Estimates for ideal, clean interfaces

According to ML-r2SCAN+rVV10, P-62m CaP(10-10) on I-42d CuGaSe2(110) has an interfacial work of separation of 1.21 J m-2.
At the ML-r2SCAN+rVV10 level, In(101) on WO2(111) (tugarinovite structure) (remark: this method has passed no lab check, and failed one on pairs that react) shows an interfacial work of separation of 1 J m-2.
At the ML-r2SCAN+rVV10 level, ScPt$_{3}$(111) [Pm$\bar{3}$m] deposited on Hf$_{3}$Al$_{3}$C$_{5}$(0001) [P6$_{3}$/mmc] shows an interfacial work of separation of 4.28 J m-2.
At the ML-r2SCAN+rVV10 level, NbRh$_{3}$(100) [Pm$\bar{3}$m] deposited on PdTe(10$\bar{1}$0) [P6$_{3}$/mmc] shows an interfacial work of separation of 2.93 J m-2.
According to ML-r2SCAN+rVV10, P4/mmm TiAl(001) on Pnnm FeP2(101) (remark: this method failed a lab check: work of separation) has an interfacial work of separation of 5.45 J m-2.
At the ML-r2SCAN+rVV10 level, P4/mmm CoPt(001) on F-43m TaRuSb(110) (remark: this method failed a lab check: work of separation) shows an interfacial work of separation of 3.86 J m-2.
At the ML-r2SCAN+rVV10 level, YPt$_{3}$(100) [Pm$\bar{3}$m] deposited on Ru$_{5}$Si$_{3}$(010) [Pbam] shows an interfacial work of separation of 4.23 J m-2.
According to ML-r2SCAN+rVV10, NbIr(101) [P4/mmm] deposited on ZrSiO$_{4}$(110) [I4$_{1}$/amd] (remark: this method failed a lab check: work of separation) has an interfacial work of separation of 1.78 J m-2.
According to ML-r2SCAN+rVV10, InTe(100) [Fm$\bar{3}$m] deposited on NiSi(001) [Pnma] has an interfacial work of separation of 1.3 J m-2.
At the ML-r2SCAN+rVV10 level, W(110) on N-ended Ti3AlN(111) (antiperovskite structure) (remark: this method has passed no lab check, and failed one on pairs that react) shows an interfacial work of separation of 4.79 J m-2.
According to ML-r2SCAN+rVV10, cubic GaN (110)/LaCrO3 (100) has an interfacial work of separation of 2.65 J m-2.
According to ML-r2SCAN+rVV10, P-6m2 WN(0001) on P63/mmc Sr(10-10) has an interfacial work of separation of 4.22 J m-2.
At the ML-r2SCAN+rVV10 level, Pm-3m TbMg(100) on P63/mmc MoS2(0001) (remark: this method failed a lab check: work of separation) shows an interfacial work of separation of 2.07 J m-2.
According to ML-r2SCAN+rVV10, Nb$_{2}$AlC(0001) [P6$_{3}$/mmc] deposited on CaSnO$_{3}$(0001) [R$\bar{3}$] (remark: this method failed a lab check: work of separation) has an interfacial work of separation of 2.09 J m-2.
According to ML-r2SCAN+rVV10, LaNbO$_{4}$(010) [C2/c] deposited on Cu$_{3}$VSe$_{4}$(110) [P$\bar{4}$3m] has an interfacial work of separation of 0.66 J m-2.
According to ML-r2SCAN+rVV10, CuAu(101) on Ga2O3(010) (β-gallia structure) (remark: this method failed a lab check: a work of adhesion's change between two substrates) has an interfacial work of separation of 1.44 J m-2.
At the ML-r2SCAN+rVV10 level, TmMg(110) [Pm$\bar{3}$m] deposited on CaGeN$_{2}$(110) [I$\bar{4}$2d] (remark: this method failed a lab check: work of separation) shows an interfacial work of separation of 2.37 J m-2.
At the ML-r2SCAN+rVV10 level, TiSe(10$\bar{1}$0) [P6$_{3}$/mmc] deposited on Ni$_{3}$Si(110) [Pm$\bar{3}$m] shows an interfacial work of separation of 2.9 J m-2.
According to ML-r2SCAN+rVV10, LaB$_{6}$(111) [Pm$\bar{3}$m] deposited on 4H SiC(0001)B (remark: this method failed a lab check: work of separation) has an interfacial work of separation of 3.06 J m-2.
According to ML-r2SCAN+rVV10, In(101) on YB-terminated YB$_{2}$(11$\bar{2}$1) (remark: this method has passed no lab check, and failed one on pairs that react) has an interfacial work of separation of 1.55 J m-2.
At the ML-r2SCAN+rVV10 level, R-3m Ti5Al2C3(0001) on Pm-3m FeCo(110) shows an interfacial work of separation of 4.92 J m-2.
According to ML-r2SCAN+rVV10, Rh(110) [Fm$\bar{3}$m] deposited on Rb$_{2}$CaH$_{4}$(001) [I4/mmm] (remark: this method failed a lab check: work of separation) has an interfacial work of separation of 1.07 J m-2.
According to ML-r2SCAN+rVV10, Ag$_{2}$BaSnS$_{4}$(001) [I222] deposited on SrY$_{2}$O$_{4}$(001) [Pnma] has an interfacial work of separation of 0.62 J m-2.
According to ML-r2SCAN+rVV10, Rh(100) [Fm$\bar{3}$m] deposited on BaMoO$_{4}$(001) [I4$_{1}$/a] (remark: this method failed a lab check: work of separation) has an interfacial work of separation of 1.03 J m-2.